Estimated by a model fitted to DFT

Fe(110)/TbZn(110)
functional: estimated r²SCAN+rVV10
work of separation: 3.37 J/m²

Al(001)/LaInO3(010) (orthorhombic perovskite type)
functional: estimated r²SCAN+rVV10
remark: this method failed a lab check: a work of adhesion's change between two substrates
work of separation: 2.94 J/m²

Pnna BiTaO4(110) on Pnna BiNbO4(110)
functional: estimated r²SCAN+rVV10
work of separation: 1.82 J/m²

Nb3Si2(110)/Co2AlSi2(0001)
functional: estimated r²SCAN+rVV10
work of separation: 4.09 J/m²

SrAg5(0001)/Ge2Sb2Te5(0001)
functional: estimated r²SCAN+rVV10
remark: this method failed a lab check: work of separation
work of separation: 0.98 J/m²

TiTc(100)/Mo2N(101)
functional: estimated r²SCAN+rVV10
work of separation: 5.9 J/m²

Bi4Se3(0001)/Ge2Sb2Te5(0001)
functional: estimated r²SCAN+rVV10
remark: this method failed a lab check: work of separation
work of separation: 0.39 J/m²

Sn(110)/NbRuSb(110)
functional: estimated r²SCAN+rVV10
remark: this method failed a lab check: work of separation
work of separation: 2.18 J/m²

tetragonal MoO2(001)/SrGd2O4(001)
functional: estimated r²SCAN+rVV10
remark: this method failed a lab check: work of separation
work of separation: 1.85 J/m²

ZnSe(110)/Sc4C3(110)
functional: estimated r²SCAN+rVV10
work of separation: 1.84 J/m²

Fm-3m Ca(110) on Pnma CaZrO3(010)
functional: estimated r²SCAN+rVV10
remark: this method failed a lab check: work of separation
work of separation: 1.43 J/m²

Ti2AlN(0001)/Rh(111)
functional: estimated r²SCAN+rVV10
work of separation: 6.24 J/m²

P63/mmc Mg(10-10) on 4H SiC(0001)B
functional: estimated r²SCAN+rVV10
remark: this method failed a lab check: work of separation
work of separation: 2.94 J/m²

BaSnO3(100)/Li2AgSb(100)
functional: estimated r²SCAN+rVV10
work of separation: 2.13 J/m²

HfB12(110)/cubic GeTe(110)
functional: estimated r²SCAN+rVV10
remark: this method failed a lab check: work of separation
work of separation: 1.82 J/m²

Mn3Ga(001)/ZrB12(111)
functional: estimated r²SCAN+rVV10
work of separation: 5.25 J/m²

LaPt2(110)/BaHI(001)
functional: estimated r²SCAN+rVV10
remark: this method failed a lab check: work of separation
work of separation: 0.52 J/m²

LaZn(100)/ZrGe(110)
functional: estimated r²SCAN+rVV10
work of separation: 2.37 J/m²

Mo2N(100)/AlTi4N3(0001)
functional: estimated r²SCAN+rVV10
work of separation: 4.74 J/m²

PdCu3(111)/BaTe3(100)
functional: estimated r²SCAN+rVV10
remark: this method failed a lab check: work of separation
work of separation: 1.62 J/m²

Sc2C(0001)/NaH(100)
functional: estimated r²SCAN+rVV10
remark: this method failed a lab check: work of separation
work of separation: 1.04 J/m²

Pm-3m LuMg(100) on P6/mmm YGa2(0001)
functional: estimated r²SCAN+rVV10
work of separation: 3.03 J/m²

TiN(100)/Ir(110)
functional: estimated r²SCAN+rVV10
work of separation: 3.08 J/m²

Nb6C5(11-1)/Al(110)
functional: estimated r²SCAN+rVV10
work of separation: 3.21 J/m²